Machine-learning estimates, not calculations

estimated HSE06 run on 3C-SiC (space group F-43m, No. 216), Ga–O complex (Ga_C–O_C) finished: E_bind for EF at midgap (positive = bound) = 1.4 eV
ML-estimated HSE06 run on low quartz (SiO2), C–Cu complex (C_Si–Cu_Si) finished: E_bind for (C_Si–Cu_Si) (q = -1) from C_Si (q = 0) + Cu_Si (q = -1) (positive = bound) = 1.08 eV